{"compound": "Mn₃PaO₆", "space_group": "P1", "method": "ML-HSE06, on the structure from r²SCAN", "ion-clamped dielectric constant": 4.84}
{"compound": "Y₂Zn₂TaN₅", "space_group": "Pm", "method": "ML-HSE06", "ion-clamped dielectric constant": 6.56}
{"compound": "Li₇Sr₄CuSi₄O₁₆", "space_group": "P-4", "method": "ML-HSE06", "ion-clamped dielectric constant": 2.84}
{"compound": "Mg₂MnWN₄", "space_group": "I-42m", "method": "ML-r²SCAN and HSE06", "ion-clamped dielectric constant": 5.40}
{"compound": "CaPdTe", "space_group": "F-43m", "method": "ML-r²SCAN and r²SCAN+rVV10", "ion-clamped dielectric constant": 12.3}
{"compound": "Ra₂ThTiO₆", "space_group": "P2₁/m", "method": "ML-r²SCAN", "ion-clamped dielectric constant": 4.58}
{"compound": "ZrTeSe₂", "space_group": "P-1", "method": "ML-r²SCAN", "ion-clamped dielectric constant": 12.3}
{"compound": "Sr₃Lu₂O₆", "space_group": "Pnn2", "method": "ML-HSE06", "ion-clamped dielectric constant": 3.43}
{"compound": "FrAgBr₂", "space_group": "Cmcm", "method": "ML-HSE06", "ion-clamped dielectric constant": 3.35}
{"compound": "Er3AgGeS7", "space_group": "P63", "method": "ML-HSE06", "ion-clamped dielectric constant": 6.69}
{"compound": "Sr2HgSbO6", "space_group": "C2/m", "method": "ML-HSE06", "ion-clamped dielectric constant": 4.78}
{"compound": "PbP₂O₆", "space_group": "P-31m", "method": "ML-r²SCAN", "ion-clamped dielectric constant": 3.59}